Estimates, from a fitted model

# ML-estimated formation energy [eV/atom]; ML-estimated θ_D [K]; ML-estimated bulk modulus [GPa]
Ge4Cl2O3 | -1.2 233 19.2
Au2Cr | -0.08 213 134
Ba4Al2O7 | -3.3 325 85
Nb5Ge | -0.23 338 181
IrGd | -0.70 206 115
Fe6Ni2Sn11 | -0.09 287 103
Cd2Lu2K3F13 | -3.4 272 48.2
CdNi2Tb2 | -0.42 242 78
K2LiIReBr6 | -1.2 132 14.6
Hg3Pr | -0.48 137 61
Co4AlNaO8 (F-43m, No. 216) | -1.8 509 177
ClH2NaO | -1.5 328 22.6
Pd3Sb | -0.48 213 150
NiCu2 | -0.01 376 155
Sn2Lu2Te7 | -0.78 160 28.4
I3Rb | -0.9 91.2 6.3
Nd5Sb3 | -1.1 214 62
RbCs6Sb4I19 | -1.0 110 11.7
Rb2PbO2 (I4/mmm) | -1.3 163 24.1
MnCl | -1.0 231 25.6
NdIrO3 | -2.3 365 195
Bi2Te0.37S2.63 | -0.30 189 38.7
AuRh | 0.12 249 207
GaBMo | -0.36 556 223